ML estimates for materials that may not exist (not simulated directly):

tetragonal Sc10InSnPt6Rh6 (P-421m)
functional: ML-DFT-r2SCAN
formation energy from the elements: -1.1 eV atom⁻¹